Estimates, from a fitted model

props['Ba2Fe3Ge3Ni']['ML-estimated elastic modulus'] = '88 GPa'
props['AlGeMo']['ML-estimated elastic modulus'] = '262 GPa'
props['Hf0.08Zr0.92C0.94']['ML-estimated elastic modulus'] = '430 GPa'
props['TbRu4Si12']['ML-estimated elastic modulus'] = '219 GPa'
props['Gd4.7NiCd0.3']['ML-estimated elastic modulus'] = '52 GPa'
props['SnMn2C']['ML-estimated elastic modulus'] = '110 GPa'